Surrogate-model predictions

tetragonal zirconium orthosilicate (I41/amd), vanadium interstitial paired with La on the Zr site; estimated HSE06 hybrid DFT (remark: shallow levels aren't counted); (-/2-) charge transition level above the VBM 6.1 eV
wurtzite GaN (P63mc), Ta on Ga's site next to interstitial vanadium (V, which isn't a vacancy); ML-estimated HSE06; binding energy of the complex (> 0 is attractive) for Ta<sub>Ga</sub><sup>•</sup> + vanadium<sub>i</sub><sup>×</sup> -> (Ta<sub>Ga</sub>–vanadium<sub>i</sub>)<sup>•</sup> 1.16 eV
HfO2 (P21/c), Pd migration by the interstitial mechanism, monoclinic, charge 0; ML-estimated HSE06; migration barrier 2.35 eV
wurtzite ZnO, nearest-neighbor pair of a N atom at an interstitial site and substitutional Sc on the Zn sublattice; estimated HSE06 (remark: shallow levels aren't counted); energy of the +2/+1 transition below the conduction band bottom 2.19 eV
zinc-blende GaAs, La on Ga's site next to P on Ga's site; ML-predicted HSE06 (remark: shallow levels aren't counted); energy of the +2/0 transition above the valence band top 0.82 eV
beta-Si3N4, As on N's site next to Sn on Si's site; estimated HSE06 (remark: shallow levels aren't counted); transition level above valence band (+3/+2) 0.11 eV
ceria (CeO2) (Fm-3m), nearest-neighbour configuration of a single Ta atom replacing Ce and one Ni atom in place of a host Ce atom; ML-predicted HSE06 (remark: shallow levels aren't counted); transition level for 0/-1 relative to the VBM 1.36 eV
α-Al2O3 (R-3c), substitutional La on the Al site paired with one Fe atom in place of a host Al atom at nearest-neighbour distance; estimated HSE06; energy released by the reaction Fe_Al(0) + La_Al(0) → Fe_Al–La_Al(0) 0.31 eV